Rough figures, taken from calculations and perturbed at random.

We consider the P–vacancy pair in diamond-cubic Ge, for which the approximate HSE06 hybrid DFT binding energy Eb for neutral defects (energy released on pairing) is 1.65 eV.
The value we adopt for the approximate r2SCAN meta-GGA work of adhesion Wad for rigid separation of ZrO2 with an Y3Ba metal gate (remark: a learned potential made the glass) is about 4.21 J m⁻².
For the interfacial segregation energy relative to bulk In0.25Ga0.75N of P in place of N at the interface of In0.25Ga0.75N on GaN(0001) (2.85×10¹⁴ per cm²), approximate HSE06 hybrid DFT yields -0.17 eV.
System: H_i at the In0.5Ga0.5P/GaAs(001) heterointerface (1.56×10¹⁴ per cm²); functional: approximate r2SCAN meta-GGA; shift of the VBO and CBO (In0.5Ga0.5P − GaAs): 0.02 eV.
Evaluating the ΔEm for migration in the (0 0 1) plane for the In–vacancy pair moving on the Be sublattice in BeO (P63mc, wurtzite, 1- charge state) with approximate HSE06 hybrid DFT gives 2.57 eV.
The approximate HSE06 hybrid DFT data give the solute energy relative to the main interface site (Si site, second atomic layer on the Si side) for Se_Si at the GaP/Si(001) heterointerface (1.69×10¹⁴ per cm²) as -0.01 eV.
Property: 3D migration barrier; system: Be hopping between interstitial positions in Cu2O (Pn-3m, cuprite, 2+ charge state) (remark: In r2SCAN a form with the displaced host atom further from the guest, or the host further rearranged, lies up to 0.1 eV below the lowest compact form; The lowest form's or the saddle's largest moves, in the smaller cell and then in HSE06, add up to over 0.8 Å, so HSE06's value is less sure); approximate r2SCAN meta-GGA value: about 0.56 eV.
Within the approximate r2SCAN meta-GGA approximation, the peak energy of the highest guest-atom jump for the Be–vacancy pair moving on the In sublattice in In2O3 (Ia-3, bixbyite, 4- charge state) (remark: The guest and the vacancy have formal charges of one sign, so they may repel, and be kept together only by the definition) takes the value 1.11 eV.
Density functional theory with approximate HSE06 hybrid DFT puts the solute energy relative to the main interface site (Ge site, second atomic layer on the Ge side) for substitutional Sn on Ge or Si sites at the Ge/Si(110) interface (1.59×10¹⁴ per cm²) at 0.1 eV.
Result for the AlAs1−xPx (x = 0.0625)/Ge heterojunction, coherently strained to (110)-oriented GaAs, approximate HSE06+SOC level, valence band offset ΔEv (positive if lower in Ge): about -1.24 eV.
We consider As on N's site next to Li on Ga's site in wurtzite GaN (P63mc) (remark: As_N–Li_Ga(+2) can rearrange into a lower defect; As_N–Li_Ga(+2) has rearranged away from the named sites; As_N–Li_Ga can rearrange into a lower defect), for which the approximate HSE06 hybrid DFT (2+/1+) double donor level below the conduction band is about 2.91 eV.
The approximate r2SCAN meta-GGA interfacial segregation energy relative to bulk GaN for the AlN/GaN(0001) heterojunction with an interfacial Bi_N defect (2.85×10¹⁴ per cm²) is about 0.04 eV.
Approximate r2SCAN+rVV10 with HSE06 band edges predicts the valence band offset ΔEv (positive if lower in SnO2) for Y2Si2O7(010)/SnO2(110) to be -0.05 eV.
The approximate HSE06 hybrid DFT functional places the binding energy Eb for neutral defects (energy released on pairing) for the complex formed by a Si dopant on an Al site and a vacant Al site in wurtzite AlN (P63mc) (remark: v_Al can rearrange into a lower defect) at about 4.22 eV.
Entry for the La0.5Bi0.5Ga0.25Sc0.75O3/SrxPb1−xHfO3 (x = 0.5) heterojunction, coherently strained to (001)-oriented La0.5Bi0.5Ga0.25Sc0.75O3 (remark: this method failed a lab check: barrier for electrons): approximate dielectric-dependent hybrid+SOC conduction band offset ΔEc (positive if lower in La0.5Bi0.5Ga0.25Sc0.75O3) = about -0.1 eV.
With the approximate r2SCAN meta-GGA functional, the work of adhesion Wad for rigid separation for HfO2 with a Sc3Mo metal gate (remark: a learned potential made the glass) works out to about 3.5 J m⁻².
